Surrogate-model predictions for possibly hypothetical materials (not first-principles results)

With ML-HSE06, we obtain for Co4PdS8 (space group C2/m) a predicted band gap of 0.00 eV.
Calculations on monoclinic Th2NbVN6 (space group P21/c, monoclinic) with ML-HSE06 yield a predicted band gap of 1.22 eV.